Estimates for ideal, clean interfaces

Crystal, Functional, Remark, Work of separation [J/m^2]
I41/amd MoB(001) on P63mc GaN(10-10), estimated r2SCAN+rVV10, this method failed a lab check: work of separation, 2.18